trigonal Nd2O3(01-11) deposited on tetragonal CuInSe2(101) by ML-r²SCAN+rVV10 with HSE06 band edges (remark: 4f levels left out) → valence band discontinuity ΔEv (positive if higher in Nd2O3) -1.9 eV
F-43m CdS(110) on P-31m CaSb2O6(10-11) by ML-r²SCAN+rVV10 with HSE06 band edges → valence band discontinuity ΔEv (positive if higher in CdS) 2.2 eV
monoclinic Li3TaO4(001) deposited on orthorhombic In4Te3(010) by ML-r²SCAN+rVV10 with HSE06 band edges → valence band discontinuity ΔEv (positive if higher in Li3TaO4) -3.7 eV
I-42d MgGeP2(110) on F-43m GaSb(110) by ML-r²SCAN+rVV10 with HSE06 band edges → valence band discontinuity ΔEv (positive if higher in MgGeP2) -1.0 eV
cubic InSb(111)A deposited on tetragonal PtS(112) by ML-r²SCAN+rVV10 with HSE06 band edges → valence band discontinuity ΔEv (positive if higher in InSb) 0.6 eV
trigonal AgScSe2(0001) deposited on hexagonal BN(0001) by ML-r²SCAN+rVV10 with HSE06 band edges → valence band discontinuity ΔEv (positive if higher in AgScSe2) 3.2 eV
Fm-3m ZrO2(110) on Pcca BiGaO3(001) by ML-r²SCAN+rVV10 with HSE06 band edges → valence band discontinuity ΔEv (positive if higher in ZrO2) -0.6 eV
orthorhombic Ta3N5(110) deposited on orthorhombic KO(111) by ML-r²SCAN+rVV10 with HSE06 band edges → valence band discontinuity ΔEv (positive if higher in Ta3N5) -0.3 eV
P4/nmm PrSF(001) on Cmcm SrMgOS(010) by ML-r²SCAN+rVV10 with HSE06 band edges (remark: 4f levels left out) → valence band discontinuity ΔEv (positive if higher in PrSF) -0.1 eV
Pnma CaMnO3(010) on Fm-3m SrO(100) by ML-r²SCAN+rVV10 with HSE06 band edges → valence band discontinuity ΔEv (positive if higher in CaMnO3) -0.3 eV
orthorhombic LaOS(110) deposited on rhombohedral CaCN2(01-12) by ML-r²SCAN+rVV10 with HSE06 band edges → valence band discontinuity ΔEv (positive if higher in LaOS) 1.5 eV
cubic ZnTe(110) deposited on cubic C(100), coincidence cell 2 by ML-r²SCAN+rVV10 with HSE06 band edges → valence band discontinuity ΔEv (positive if higher in ZnTe) 0.1 eV
cubic LuN(100) deposited on cubic AgSbF6(100) by ML-r²SCAN+rVV10 with HSE06 band edges → valence band discontinuity ΔEv (positive if higher in LuN) 3.2 eV
hexagonal MoSe2(0001) deposited on rhombohedral YOF(0001) by ML-r²SCAN+rVV10 with HSE06 band edges → valence band discontinuity ΔEv (positive if higher in MoSe2) 2.1 eV
cubic NaF(100) deposited on rhombohedral Bi2Te3(0001) by ML-r²SCAN+rVV10 with HSE06 band edges → valence band discontinuity ΔEv (positive if higher in NaF) -3.2 eV
cubic KF(100) deposited on rhombohedral RbDyS2(11-20), coincidence cell 2 by ML-r²SCAN+rVV10 with HSE06 band edges (remark: 4f levels left out) → valence band discontinuity ΔEv (positive if higher in KF) -4.4 eV
tetragonal InGaAs2(001) [zincblende (100)] deposited on hexagonal MoTe2(0001), coincidence cell 2 by ML-r²SCAN+rVV10 with HSE06 band edges → valence band discontinuity ΔEv (positive if higher in InGaAs2) 0.8 eV
I-42m Cu2HgGeS4(110) on P4/nmm SnO(001) by ML-r²SCAN+rVV10 with HSE06 band edges → valence band discontinuity ΔEv (positive if higher in Cu2HgGeS4) -0.6 eV
Cmce Bi2TeO6(010) on P-43m Cu3NbSe4(110), fit 3 by ML-r²SCAN+rVV10 with HSE06 band edges → valence band discontinuity ΔEv (positive if higher in Bi2TeO6) -1.9 eV
orthorhombic Na2PtO2(010) deposited on monoclinic GdNbO4(110) by ML-r²SCAN+rVV10 with HSE06 band edges (remark: 4f levels left out) → valence band discontinuity ΔEv (positive if higher in Na2PtO2) 2.2 eV
tetragonal ZnIn2Se4(100) deposited on monoclinic ZnSiO3(110), coincidence cell 2 by ML-r²SCAN+rVV10 with HSE06 band edges → valence band discontinuity ΔEv (positive if higher in ZnIn2Se4) 2.4 eV
cubic NaF(100) deposited on trigonal La2O3(0001) by ML-r²SCAN+rVV10 with HSE06 band edges → valence band discontinuity ΔEv (positive if higher in NaF) -3.0 eV
cubic YPtSb(110) deposited on orthorhombic OsSb2(010) by ML-r²SCAN+rVV10 with HSE06 band edges → valence band discontinuity ΔEv (positive if higher in YPtSb) 1.0 eV
tetragonal Si3Ge(210) [diamond structure (310)] deposited on trigonal CaZn2P2(0001) by ML-r²SCAN+rVV10 with HSE06 band edges → valence band discontinuity ΔEv (positive if higher in Si3Ge) 0.2 eV